# Estimates from a network trained on simulations for possibly hypothetical materials (not first-principles results)

crystal  theory  electron barrier [eV]
Sn(100)/zinc blende-type SiC(110)  ML-r2SCAN+rVV10 with HSE06 band edges  0.5
Au(111)/TiO2-terminated SrTiO3(001)  ML-r2SCAN+rVV10 with HSE06 band edges  0.9